# Machine-learning estimates for possibly hypothetical materials (not first-principles results)

Crystal  Symmetry  Case  Method  Remark  Result
C2 Co1 La1  P4₁  La vacancy diffusion, path: the easiest  ML-r2SCAN on a learned potential's paths  -  Em 1.83 eV
NdY2Br6F3  P1  -  ML-DFT-HSE06  4f levels left out  estimated band gap Eg 5.20 eV
Ca2 Ir1 O4  I4₁/acd  -  ML-DFT-r2SCAN  -  modulus of rigidity 51 GPa
O2 Pt1  Pbca  O-site vacancy  ML-DD-RSH-CAM  further charges may be stable  (0/+) CTL above the VBM 0.38 eV